Task: estimate the ML-HSE06 + spin-orbit coupling result for the In$_{0.4375}$Al$_{0.5625}$As/AlAs$_{0.8125}$Sb$_{0.1875}$ heterojunction on Si$_{0.75}$Ge$_{0.25}$(110) (remark: this method failed a lab check).
Answer: CBM of AlAs$_{0.8125}$Sb$_{0.1875}$ relative to In$_{0.4375}$Al$_{0.5625}$As -0.12 eV

Task: estimate the ML-PBEsol + spin-orbit coupling result for hexagonal PtZr$_{6}$Ge$_{2}$ (P$\bar{6}$2m).
Answer: bulk resistivity at room temperature 59 uOhm cm

Q: What does ML-r2SCAN with HSE06 band edges give for N replacing O (NO) in rhombohedral Nb$_{4}$SnBa$_{6}$O$_{18}$ (R$\bar{3}$m) (growth conditions most conducive to defect formation) (remark: further charges may be stable)?
A: The formation energy ΔE$_{f}$ with the Fermi level at the center of the bandgap is 2.23 eV.

Q: What does ML-DFT-r2SCAN give for the (221) surface of Zr2FePd (Fm-3m)?
A: The specific surface energy is 1.81 J/m2.